Machine-learning estimates, not calculations

Rh(111)/IrF$_{3}$(0001) was studied in estimated r2SCAN+rVV10 (remark: this method failed a lab check: work of separation), where its ideal work of separation equals 2.2 J m-2.
Within estimated r2SCAN+rVV10, a film of TiAl(101) on orthorhombic perovskite-structured LaGaO$_{3}$(100) (remark: this method failed a lab check: a work of adhesion's change between two substrates) is found to have an ideal work of separation of 2.4 J m-2.
Within estimated r2SCAN+rVV10, WN(10-12)/Bi$_{4}$Se$_{3}$(0001) is found to have an ideal work of separation of 2.3 J m-2.
ZrTe(10-10)/RuO$_{2}$(100) was studied in estimated r2SCAN+rVV10, where its ideal work of separation equals 0.4 J m-2.
cubic La(111)/Mo$_{3}$B$_{2}$(100) was studied in estimated r2SCAN+rVV10, where its ideal work of separation equals 3.6 J m-2.
ZnF$_{2}$(100)/InGaSb$_{2}$(001) [zincblende (100)] was studied in estimated r2SCAN+rVV10, where its ideal work of separation equals 0.5 J m-2.
P63/mmc Ta4AlC3(0001) on F-43m InP(111)B was studied in estimated r2SCAN+rVV10 (remark: this method failed a lab check: work of separation), where its ideal work of separation equals 3.5 J m-2.
SrTl(110)/Pt$_{2}$Si(112) was studied in estimated r2SCAN+rVV10, where its ideal work of separation equals 2.7 J m-2.
Within estimated r2SCAN+rVV10, Pm-3m NdZn(111) on Fm-3m HfO2(110) (remark: this method failed a lab check: work of separation) is found to have an ideal work of separation of 1.6 J m-2.
Within estimated r2SCAN+rVV10, Ag$_{3}$Sn(001)/Pd$_{3}$B(110) is found to have an ideal work of separation of 2.6 J m-2.
CrB$_{4}$(101)/SrZnF$_{4}$(001) was studied in estimated r2SCAN+rVV10 (remark: this method failed a lab check: work of separation), where its ideal work of separation equals 0.9 J m-2.
Within estimated r2SCAN+rVV10, GaP(111)B/NaHoS$_{2}$(0001) is found to have an ideal work of separation of 0.9 J m-2.
Within estimated r2SCAN+rVV10, Os(10-11)/Ta$_{2}$C(0001) is found to have an ideal work of separation of 7 J m-2.
CuAu$_{3}$(110)/PrOI(001) was studied in estimated r2SCAN+rVV10 (remark: this method failed a lab check: work of separation), where its ideal work of separation equals 0.4 J m-2.
1T'-MoTe$_{2}$(001)/NaCl(110) was studied in estimated r2SCAN+rVV10 (remark: this method failed a lab check: work of separation), where its ideal work of separation equals 0.2 J m-2.
Li(110)/Nb$_{2}$C(100) was studied in estimated r2SCAN+rVV10, where its ideal work of separation equals 2.2 J m-2.